1. Ir(001)/TiO2-terminated SrTiO3(001) interface: ML-r2SCAN+rVV10 (remark: this method failed a lab check) work of separation (WoS) 1.91 J/m2
2. CuZn(110)/Al-terminated LiAlO2(101) interface: ML-r2SCAN+rVV10 (remark: this method failed a lab check) work of separation (WoS) 1.24 J/m2
3. Cu(111)/SrMoO4(001) interface: ML-r2SCAN+rVV10 (remark: this method failed a lab check) work of separation (WoS) 0.60 J/m2
4. Cu(111)/Si-terminated Ti3SiC2(0001) interface: ML-r2SCAN+rVV10 (remark: this method failed a lab check) work of separation (WoS) 3.40 J/m2
5. Ce(111)/Li3PO4(110) interface: ML-r2SCAN+rVV10 (remark: this method failed a lab check) work of separation (WoS) 0.70 J/m2
6. In(101)/V2C(110) interface: ML-r2SCAN+rVV10 (remark: this method failed a lab check) work of separation (WoS) 2.76 J/m2
7. RuAl(110) on MgTiO3(10−14) (ilmenite structure): ML-r2SCAN+rVV10 (remark: this method failed a lab check) work of separation (WoS) 1.26 J/m2
8. Pd(111)/ZrSi(210) interface: ML-r2SCAN+rVV10 (remark: this method failed a lab check) work of separation (WoS) 4.26 J/m2